Machine-learning estimates for real and hypothetical materials (not first-principles results).

Calculations on C4H8NiF4MoN2O4 in P3_221 with ML-r²SCAN+rVV10 yield a bulk modulus of 28.5 GPa. Calculations on an oxygen self-interstitial (O_i) in PbBi3NbO8 in I4_1/amd with ML-r²SCAN with HSE06 band edges (remark: further charges may be stable) yield a transition level above valence band (+1/0) of 0.54 eV.